Surrogate-model predictions

| crystal | case | theory | neutral binding energy [eV] |
|---|---|---|---|
| 4H-SiC | B occupying one C site as a nearest neighbour of the F_i defect | estimated HSE06 | 3.18 |